Rough figures, taken from calculations and perturbed at random

| formula | space group | system | theory | remark | result |
|---|---|---|---|---|---|
| Hf0.5Zr0.5O2 in hafnia's polar orthorhombic form, with Hf and Zr in alternate (001) planes | - | one La atom in place of a host Zr atom adjacent to C at a site normally held by O | approximate HSE06 | the host may rearrange around C_O–La_Zr(+5); C_O–La_Zr(+5) may not be converged; the host may rearrange around C_O(+6); C_O(+6) may not be converged | association energy for C_O(+6) + La_Zr(-1) → C_O–La_Zr(+5) 1.74 eV |
| 2H-AlN | - | substitutional yttrium on the aluminum sublattice next to zirconium replacing an aluminum atom | approximate HSE06 | - | pair binding energy at total charge -1 0.74 eV |
| β-Ga2O3 | - | nearest-neighbor pair of a Ga_i interstitial and beryllium in place of one gallium atom | approximate HSE06 | Be_Ga–Ga_i(+2) has rearranged away from the named sites | equilibrium binding energy at mid-gap 3.13 eV |
| silicon | - | B_Si-In_Si pair | approximate HSE06 | - | binding energy for B_Si(-1) + In_Si(0) → B_Si–In_Si(-1) -0.27 eV |
| InGaZnO4 | P2/m | Si on Ga's site next to a vacancy of Ga, an ordered alloy | approximate HSE06 | Si_Ga–v_Ga can rearrange into a lower defect; the host may rearrange around v_Ga(0); v_Ga can rearrange into a lower defect | binding energy for all-neutral constituents 2.71 eV |
| wurtzite GaN | - | substitutional Ge on the Ga sublattice paired with a P_N substitution | approximate HSE06 | - | binding energy for E_F pinned at mid-gap -0.22 eV |
| 4H-SiC | - | Cl at a site normally held by C next to the V_C defect | approximate HSE06 | Cl_C–v_C(0) has rearranged away from the named sites | neutral binding energy 3.6 eV |
| monoclinic HfO2 | P21/c | complex of titanium at a hafnium site and a V_Hf vacancy | approximate HSE06 | the host may rearrange around Ti_Hf–v_Hf(0); Ti_Hf–v_Hf can rearrange into a lower defect; the host may rearrange around v_Hf(0) | energy lowering upon pairing, Ti_Hf(0) + v_Hf(0) → Ti_Hf–v_Hf(0) 0.3 eV |
| zinc-blende ZnTe | - | P occupying one Te site and the H interstitial side by side | approximate HSE06 | - | binding energy (positive if they attract) (between neutral defects) 2.94 eV |
| 2H-WS2 | - | complex of a vacant W site and the Re-on-W substitution at nearest-neighbour separation | approximate HSE06 | the donor level of Re_W is probably too deep | binding energy of the pair in charge state -1 1.44 eV |
| zinc-blende ZnSe | - | nearest-neighbor pair of a vacancy on the zinc site and a chlorine atom occupying a selenium site | approximate HSE06 | the host may rearrange around Cl_Se–v_Zn(+1); the host may rearrange around v_Zn(+1) | binding energy (positive if they attract) (Fermi level at the valence band's top) 0.86 eV |
| α-quartz SiO2 | P3221 | Hf on Si's site next to interstitial Li | approximate HSE06 | the host may rearrange around Hf_Si–Li_i(-1); the host may rearrange around Li_i(-1) | stabilization energy of the pair in Hf_Si(0) + Li_i(-1) → Hf_Si–Li_i(-1) 1.34 eV |
| monoclinic ZrO2 | - | C on the O site paired with Sc in place of one Zr atom | approximate HSE06 | - | defect-pair binding energy for C_O(-2) + Sc_Zr(-1) → C_O–Sc_Zr(-3) -0.64 eV |
| zinc-blende GaAs | - | C_As-Zn_Ga pair | approximate HSE06 | - | binding energy associated with C_As(-1) + Zn_Ga(-1) → C_As–Zn_Ga(-2) -0.73 eV |
| cubic diamond (C) | - | complex of a vacant C site and the Si_C substitutional defect at nearest-neighbour separation | approximate HSE06 | - | binding energy (positive if they attract) (Si_C(0) + v_C(-2) → Si_C–v_C(-2)) 8.64 eV |
| wurtzite ZnO | - | substitutional Na on the Zn site as a nearest neighbour of a single Li atom replacing Zn | approximate HSE06 | a level of Li_Zn(0) may be missing; Li_Zn probably holds its hole too weakly here; a level of Na_Zn may be missing | E_B (neutral) 0.16 eV |
| sapphire (Al2O3) | - | Si at an Al site paired with an Y_Al substitution | approximate HSE06 | - | Fermi-level-dependent binding energy at mid-gap -0.11 eV |
| rhombohedral LaAlO3 | R-3c | Ca on the La sublattice with the Hf_Al substitutional defect as its nearest neighbour | approximate HSE06 | - | energy lowering upon pairing, Ca_La(-1) + Hf_Al(+1) → Ca_La–Hf_Al(0) 0.64 eV |
| α-CaF2 | - | vacant Ca site and Na substituting for Ca side by side | approximate HSE06 | Na_Ca–v_Ca(-3) may not be converged | equilibrium binding energy at the conduction band's bottom -1.07 eV |
| h-BN | - | Si_B substitutional defect and H at an interstitial site on neighbouring sites | approximate HSE06 | - | neutral-state association energy 3.91 eV |
| germanium | - | P on Ge's site next to Sb on Ge's site | approximate HSE06 | - | binding energy (attraction positive) for P_Ge(+1) + Sb_Ge(+1) + 2 e⁻ → P_Ge–Sb_Ge(0) 0.46 eV |
| orthorhombic Si2N2O | - | O_N-O_N complex | approximate HSE06 | the host may rearrange around O_N–O_N(0) | binding energy (positive if they attract) (between neutral defects) 1.99 eV |